# Properties predicted by machine learning for materials that may not exist

Q: What does ML-r²SCAN and r²SCAN+rVV10 give for Zn4TeSe3 [R3m]?
A: The electronic contribution to the polarizability is 29.8 Å³ per formula unit.

Task: estimate the ML-r²SCAN result for Sr2Hg [Pnma].
Answer: first (lowest) plasmon energy 7.2 eV

Task: estimate the ML-r²SCAN+rVV10 shifted to the HSE06 gap result for Ca2La3I8Br9 [P63/m].
Answer: n(0) 2.12

Task: estimate the ML-r²SCAN result for LaY3Mg4 [Pmmn].
Answer: interband imaginary permittivity ε″ at 3 eV 9.3

Task: estimate the ML-r²SCAN result for ScTi3Mo3 [R-3].
Answer: interband imaginary permittivity ε″ at 0.5 eV 107

Q: What does ML-r²SCAN give for GaIn2P3 [Cc]?
A: The largest electromechanical coupling k_t² is 0.03 %.

Q: What does ML-r²SCAN give for Y2RhIrSi2 [Pmc21]?
A: The elastic stiffness constant C44 is 85.8 GPa.

Q: What does ML-r²SCAN give for ordered CaAgAs0.5P0.5 [P212121]?
A: The r2SCAN gap without SOC is 0.38 eV.